Estimated by a model fitted to DFT

[ML-predicted r2SCAN+rVV10] Mo (100)/Y₂C (0001) stack: interface separation energy = 2.83 J m⁻²
[ML-predicted r2SCAN+rVV10] cubic La (111)/GaP (111)B stack (remark: this method failed a lab check: work of separation): interface separation energy = 2.73 J m⁻²